Values estimated by a neural network for known or invented materials (not calculations)

NaSrBr3 (R-3) was studied in ML-r²SCAN, where its high-frequency dielectric constant ε∞ equals 2.73.
The (01-12) surface of LaScGa2Al2 (P-3m1) was studied in ML-r²SCAN, where its surface energy per unit area equals 1.12 J m-2.
Within ML-r2SCAN+rVV10, Cu2MnHfS4 (C2/m) is found to have a B0 of 70 GPa.
Mg2PdAu3Bi4 (P-4m2) was studied in ML-r2SCAN+rVV10, where its ωp equals 4.29 eV.
Within ML-r²SCAN, HfTa6Mo2 (C2/m) is found to have a ΔHf of -0.06 eV/atom.
Within ML-r²SCAN, a film of crystalline PtTa on a-Al2O3, with 7 interfacial O atoms per nm² (remark: a learned potential made the glass; this method failed a lab check) is found to have an effective work function of the metal on the dielectric of 5.15 eV.
SrZrO2S (P4mm) was studied in ML-r²SCAN, where its conduction-band effective mass equals 0.67 mₑ.
Within ML-r2SCAN+rVV10, a Ni3Sn4(100)/Sc2Te3(001) junction (remark: this method failed a lab check) is found to have a work of separation W_sep of 1.40 J m-2.
non-crystalline Si0.05Te0.41Se0.54 was studied in ML-HSE (remark: a learned potential made the glass), where its predicted electronic gap not counting tail states equals 1.54 eV.
Within ML-r²SCAN, PbMgCdF6 (P-31c) is found to have a conduction-band effective mass of 0.70 mₑ.
Within ML-r²SCAN, crystalline NbVC2 on amorphous ZrO2 with 2 O/nm² between them (remark: a learned potential made the glass; this method failed a lab check) is found to have an effective work function of the metal on the dielectric of 4.43 eV.
Within ML-r2SCAN+rVV10, the (221) surface of BaTl6ZnAg6Te8 (Cm) (from the bulk band edges) is found to have a VBM depth below vacuum of 4.59 eV.
Within ML-r2SCAN with HSE06 band edges, a substitutional C impurity at the O site (C_O) in YPO4 (I4_1/amd) (optimal growth conditions for forming the defect) (remark: further charges may be stable) is found to have an E_form (EF at midgap) of 4.42 eV.
NdMnOSe (Cmme) was studied in ML-r²SCAN, where its B0 equals 75 GPa.
Within ML-HSE, a substitutional Zr impurity at the La site (Zr_La) in LaBiCu2O2Se2 (P4mm) (remark: further charges may be stable) is found to have a trap level Et − Ev (0/−) of 1.17 eV.
monolayer PdS2 on HfSiS was studied in ML-r2SCAN+rVV10, where its energy per unit area to separate the interface into unrelaxed slabs equals 0.29 J m-2.